Estimates for ideal, clean interfaces

Q: What does estimated r2SCAN+rVV10 give for Ni(100) with a VRh₃(110) overlayer?
A: The ideal work of separation is 4.46 J m⁻².

Task: estimate the estimated r2SCAN+rVV10 result for Ca₃SiO(110) with a hexagonal Co(0001) overlayer (remark: this method failed a lab check: work of separation).
Answer: ideal work of separation 1.94 J m⁻²